# Predictions of a model fitted to DFT for real and hypothetical materials

When BiPdSbO6 (P312) is calculated with ML-r²SCAN, the largest shear thickness coupling k2 is 3 %.